formula; space group; system; functional; remark; transition level above valence band (0/-1) [eV]
hexagonal aluminium nitride (AlN); P6_3mc; vacancy on the nitrogen sublattice; ML-HSE06 hybrid DFT; further charges may be stable; 4.84